Ba4SrAs2O10 [Cmc21]; ML-r2SCAN shifted to the HSE06 gap; n(589 nm) 1.84
triclinic C₁₈H₃₄Sn₄S₂ [P1̄]; ML-r2SCAN+rVV10 shifted to the HSE06 gap; n(589 nm) 1.93